Neural-network predictions for known or invented materials (not simulated directly):

compound & space group & theory & spacing of the two lowest conduction bands in the spin channel of the CBM [eV] \\
\hline
FeZrF7 & Cmme & ML-r2SCAN+U & 0.0 \\